A fitted model's guesses for real and hypothetical materials (not first-principles results):

Al, single zirconium impurity atom; ML-r²SCAN; heat of solution from its element -1.3 eV
CuZn(110)/Nb₂O₅(110) (B-type pentoxide type) stack; ML-r2SCAN+rVV10 with HSE06 band edges; electron barrier 0.9 eV
amorphous HfO₂/GaSr interface; ML-r²SCAN (remark: a learned potential made the glass); unrelaxed work of separation 2.3 J/m²
Al5As3S3 (space group Pmm2), Mn on Al's site; ML-r2SCAN with HSE06 band edges (remark: further charges may be stable); transition level above valence band (0/-1) 0.8 eV
Ni₈Y₂LaCa (space group #156); ML-r²SCAN; formation energy -0.3 eV per atom
Y3WO7 (space group Cmcm); ML-r2SCAN+U; bulk modulus 161 GPa
Si0.8125Ge0.1875/Si0.5625Ge0.4375 on GaAs(110); ML-HSE06 + spin-orbit coupling (remark: this method failed a lab check); hole barrier from the first layer into the second -0.1 eV
Ca₁₀Te₄As₆S₉ (space group #81), at 300 K; ML-r²SCAN; isotopically pure lattice thermal conductivity 1.4 W/(m K)
Al₅Mn₃Sm₄ (space group #20); ML-r²SCAN; shear modulus 48 GPa
Sc₅YS₆ (space group #12), vacancy-mediated S self-diffusion, path: the easiest; ML-r2SCAN on a learned potential's paths; migration barrier 2.2 eV
amorphous Ta66Zr26In8 oxide; ML-r2SCAN+rVV10 (remark: a learned potential made the glass); density 7.1 g/cm³
YOF (space group P4/nmm), N on O's site; ML-r2SCAN with HSE06 band edges (remark: further charges may be stable); transition level above valence band (0/-1) 2.3 eV
GaSb/In0.375Ga0.625Sb on In0.1875Al0.8125Sb(001); ML-HSE06 + spin-orbit coupling (remark: this method failed a lab check); hole barrier from the first layer into the second 0.0 eV
Rh₃Ru₄ (space group #139); ML-r²SCAN; plasma frequency 7.5 eV
TmPt (space group P63/mmc); ML-r2SCAN+rVV10 (remark: 4f levels left out); estimated band gap 0.0 eV
ThGe₃ (space group #152), (011̄2)-oriented surface; ML-r²SCAN; surface energy 0.9 J/m²